These calculated values have been blurred a little, so none is exact

| Compound | Symmetry | System | Theory | Remark | Result |
|---|---|---|---|---|---|
| alpha-aluminium oxide | R-3c | Mg-Ga pair (Mg(Al)–Ga(Al)) | approximate DFT-HSE06 | - | Eb for (Ga(Al)-Mg(Al))^{•} formed from Ga(Al)^{×} + Mg(Al)^{•} (positive = bound) 0.25 eV |
| baddeleyite-type hafnium dioxide | - | Si-N pair (Si(Hf)–N(O)) | approximate DFT-HSE06 | N_O–Si_Hf(+5) can rearrange into a lower defect; N_O–Si_Hf(+4) has rearranged away from the named sites | (5+/4+) thermodynamic transition level above the valence band edge 0.27 eV |
| BN | F-43m | C migration by the interstitial mechanism, zinc-blende, charge +2 | approximate DFT-HSE06 | - | 3D migration energy barrier Em 1.25 eV |
| alpha-quartz silicon(IV) oxide | P3221 | Mg-Ga pair (Mg(Si)–Ga(Si)) | approximate DFT-HSE06 | - | (-/2-) thermodynamic transition level above the valence band edge 3.6 eV |
| wurtzite GaN | P63mc | Mn on Ga's site next to a vacancy of N | approximate DFT-HSE06 | - | (+/0) thermodynamic transition level below the conduction band edge 1.66 eV |
| 2H-MoS2 | P63/mmc | F on S's site next to O on S's site | approximate DFT-HSE06 | - | Eb for (F(S)-O(S))′ formed from F(S)′ + O(S)^{×} (positive = bound) 0.27 eV |
| Sc2O3 | Ia-3 | Co migration by the interstitial mechanism, bixbyite, charge +3 | approximate DFT-HSE06 | r2SCAN's barrier changed by -0.30 eV from the smaller supercell to the larger, so it may not be converged in the cell's size; At the highest saddle the closed shell isn't the lowest electronic state; If the spin changes on the way, to 2 unpaired electrons, the barrier in r2SCAN in the smaller cell could be as low as 2.16 eV; If the spin changes on the way, to 4 unpaired electrons, the barrier in r2SCAN could be as low as 2.07 eV; If the spin changes on the way, to 4 unpaired electrons, the barrier in HSE06 could be as low as 1.94 eV | 3D migration energy barrier Em 2.98 eV |
| 4H-carborundum | - | Si-S pair (Si(C)–S(C)) | approximate DFT-HSE06 | - | Eb for (S(C)-Si(C))^{•} formed from S(C)^{•} + Si(C)^{×} (positive = bound) 0.14 eV |
| anatase titanium(IV) oxide | I41/amd | Nb-Al pair (Nb(Ti)–Al(Ti)) | approximate DFT-HSE06 | - | Eb for (Al(Ti)-Nb(Ti))^{×} formed from Al(Ti)′ + Nb(Ti)^{•} (positive = bound) -0.26 eV |
| wurtzite AlN | P63mc | Be on Al's site next to a vacancy of N | approximate DFT-HSE06 | - | Eb for (Be(Al)-V(N))^{×} formed from Be(Al)′ + V(N)^{•} (positive = bound) 1.13 eV |
| zinc-blende SiGe | - | vacancy-B pair (V(Si)–B(Ge)), an ordered alloy | approximate DFT-HSE06 | - | Eb for EF at the VBM (positive = bound) 0.42 eV |
| SrTiO3 | I4/mcm | Hf migration by the interstitial mechanism, tetragonal, charge +3, unpaired electrons: 1 | approximate DFT-r2SCAN | - | 3D migration energy barrier Em 2.69 eV |